However they are worded, all statements below give machine-learned estimates of the named method's results, not calculations or measurements. Some random noise has been added.

We consider an interstitial Ag atom added to the C2V cluster in germanium (remark: all defects neutral), for which the surrogate HSE06 interstitial-to-cluster binding energy is 4.2 eV.
The surrogate HSE06 value of the incremental binding energy (separate cluster and interstitial minus the combined complex, all neutral) for one W atom in an interstitial position attached to a dopant-vacancy complex of composition Ga3V in germanium is about 2.4 eV.
The surrogate HSE06 functional places the neutral complex binding energy for Si (Fd-3m) containing one F atom in an interstitial position and an extra Pd atom between lattice sites as nearest neighbours at about 0.56 eV.
The value we adopt for the surrogate HSE06 neutral complex binding energy of Re on the Ge sublattice in the first coordination shell of substitutional Ga on the Ge site in germanium is -0.3 eV.
For the defect-defect binding energy of an interstitial C atom with a single Bi atom replacing Ge as its nearest neighbour in SiGe (remark: all defects neutral), surrogate HSE06 yields 1.0 eV.
What does surrogate HSE06 give for the neutral-pair binding energy (positive when the pair is more stable than its separate neutral parts) of a defect pair in Si with substitutional C next to one Mo atom in place of a host Si atom? 1.4 eV.
We consider Ge (Fd-3m) containing the Ni_i defect attached to the ZnV complex (remark: all defects neutral), for which the surrogate HSE06 binding energy of the added interstitial is 2.49 eV.
Note that the surrogate HSE06 defect-pair binding energy for one Pt atom in an interstitial position immediately neighbouring Sn substituting for Si in SiGe, ordered as zinc blende (the real alloy is random) (remark: all defects neutral) is about 0.4 eV.
